Estimates, from a fitted model

Columns: ML-estimated index of refraction; ML-estimated bulk modulus [GPa]; ML-estimated formation enthalpy [eV/atom]
(SeH₄)₂SnF₆ | 1.62 14.0 -1.20
CaSi₇P₁₀ | 3.32 61 -0.36
CaIF | 1.85 24.4 -3.03
Y7Er3S15 | 2.55 77 -2.36
LiNi(SiO3)2 | 1.72 112 -2.63
Mg3Al2As4 | 3.06 56 -0.64
ZnCr₀.₁Fe₁.₉O₄ | 2.25 173 -1.79
Na₂Se₀.₈₅S₀.₁₅O₄ | 1.51 40.6 -1.66